Y2TiSnO6 (P-6m2, hexagonal) by ML-r2SCAN+rVV10 -> estimated VBM–CBM gap 1.35 eV
amorphous Ti88Bi12 at 2.506 g/cm³ by ML-r2SCAN+rVV10 (remark: a learned potential made the glass) -> formation energy relative to the pure elements 0.12 eV atom⁻¹